# Output of a DFT surrogate for real and hypothetical materials

At the ML-r²SCAN level, Br solute in Rh at 600 K shows a free energy of segregation to grain boundaries of -1.40 eV. At the ML-r²SCAN level, H in Ru at 550 K shows a free energy of segregation to grain boundaries of -0.51 eV. At the ML-r²SCAN level, V solute in Rh at 750 K shows a free energy of segregation to grain boundaries of -0.12 eV. According to ML-r²SCAN, As solute in Co at 400 K has a free energy of segregation to grain boundaries of -0.61 eV.